AlN(0001̄) contacted by Mo₅Si₃
functional: ML-r2SCAN
interface energy: 2.72 J/m²

Na₆LaMg₄ScAg₂O₁₅ [P1̄, No. 2]
functional: ML-r2SCAN
hole mass: 4.1 m_e

Sr₂FeN₃ [P1̄, No. 2], 300 K
functional: ML-r2SCAN
isotopically pure lattice thermal conductivity: 4.0 W/(m K)

Rb₂NaScBr₆ [P2₁/c, No. 14]
functional: ML-r2SCAN+rVV10
hole mass: 6.2 m_e

Zr₅LaSn₃ [P6₃/mcm, No. 193], La–Sn antisite pair, charge: 0
functional: ML-r2SCAN
energy to exchange two nearby atoms: 2.21 eV

CsLiBe₂Cl₃Br₃ [P1, No. 1]
functional: ML-r2SCAN+rVV10
predicted band gap: 5.86 eV

RuSb on H-terminated diamond(111)
functional: ML-r2SCAN
interface energy: -0.24 J/m²

Ag₂Ga₂SeS₃ [C2, No. 5], selenium-site vacancy (V(Se))
functional: ML-r2SCAN with HSE06 band edges
remark: further charges may be stable
transition level above valence band (0/-1): 1.55 eV

Sr₆Ir₂O₉ [P1̄, No. 2]
functional: ML-r2SCAN
bulk modulus: 106 GPa

amorphous Ta53Si30Y17 oxide
functional: ML-r2SCAN
remark: a learned potential made the glass
predicted gap with tail states: 3.87 eV

Hf₂₄SiSnGe₁₀C₁₂ [P6̄2m, No. 189]
functional: ML-r2SCAN
formation energy: -0.84 eV per atom

ZnAl₂ [P4/nbm, No. 125]
functional: ML-r2SCAN, quasi-harmonic to first order
mean linear thermal expansion at 300 K by r2SCAN: 19.7 10⁻⁶/K